# Estimates from a network trained on simulations for materials that may not exist (not first-principles results)

TbTa3O9 (10-2) (P2_1/m), from the bulk band edges; ML-HSE06 (remark: 4f levels left out); ionization potential: 8.56 eV
Ta7WSi16 (P3121), (11-21) surface; ML-RPBE; adsorption energy of N by RPBE: -0.95 eV
LaZnB3O7 (P-1), at 300 K; ML-r²SCAN+U; isotopically pure lattice thermal conductivity: 5.2 W/(m K)
Ba5Sr2Au4 (C2/m); ML-r2SCAN; plasma frequency: 1.94 eV
VGdO2 (01-12) (R-3m); ML-r²SCAN+U; ionization potential: 2.60 eV
interface between Cd(0001) and NaTaO3(120); ML-r²SCAN+rVV10 with HSE06 band edges; electron barrier: -0.10 eV
Sr2CaV2O8 (R-3m); ML-r2SCAN; mean electron effective mass: 2.53 electron masses
H-terminated diamond(111)–RhSn interface; ML-r²SCAN with HSE06 band edges (remark: this method failed a lab check); electron barrier: 4.81 eV
Ni3As2O8 (Cmce), neutral vacancy on the nickel sublattice (V_Ni), Ni-rich; ML-r²SCAN+U; formation energy: 5.45 eV
Mg2Pd5P2 (P4/mmm); ML-PBEsol; bulk modulus: 145 GPa
a-Nb0.6P0.4O2.5/GaN gate stack; ML-r²SCAN with hybrid band edges (remark: a learned potential made the glass; this method failed a lab check); electron barrier: 1.25 eV
cubic YZn(100)/hexagonal CaTa4O11(11-22) interface; ML-r²SCAN+rVV10 (remark: this method failed a lab check); work of separation: 2.36 J/m²
Na2HfF6 (P-62m), V on Hf's site; ML-r²SCAN with HSE06 band edges (remark: further charges may be stable); transition level above valence band (+1/0): 3.36 eV
melt-quenched amorphous As–Sb–S (35 at.% As, 24 at.% Sb and 41 at.% S); ML-r²SCAN with HSE06's shift (remark: a learned potential made the glass; this method failed a lab check); predicted Tauc gap: 1.23 eV
Al4Cd3In2Si3P12 (I-42m); ML-r2SCAN; predicted band gap: 1.83 eV
Ag6SnBi (11-28) (P-6m2); ML-PBEsol; work function: 4.36 eV
BaPtH6 (R-3m); ML-HSE06; predicted band gap: 3.90 eV
β-(Al0.25Ga0.75)2O3/β-Al0.25In0.25Ga1.5O3 heterojunction, (010) orientation, at the in-plane lattice constant of β-Al0.25Ga1.75O3; an ML model of a dielectric-dependent hybrid+SOC (remark: this method failed a lab check); electron barrier from the first layer into the second: -0.51 eV
TaV gate electrode on a-ZrO2; ML-r2SCAN (remark: a learned potential made the glass); unrelaxed work of separation: 3.86 J/m²
Th3Te2O2 (Pbam); ML-r²SCAN+rVV10; plasma frequency: 1.84 eV
Ti5Cu2In (I4/mmm); ML-PBEsol; formation energy: -0.10 eV per atom
melt-quenched amorphous Si–As–Se–S (12 at.% Si, 46 at.% As, 16 at.% Se and 26 at.% S); ML-r²SCAN+rVV10 (remark: a learned potential made the glass); Young's modulus: 16.7 GPa
interface between Pt(001) and Ti-terminated Ti2GaC(0001); ML-r²SCAN+rVV10 (remark: this method failed a lab check); work of separation: 6.39 J/m²
post-titanite CaGe2O5, lithium replacing calcium (Li_Ca); ML-DD-RSH-CAM (remark: further charges may be stable); transition level above valence band (+1/0): 1.12 eV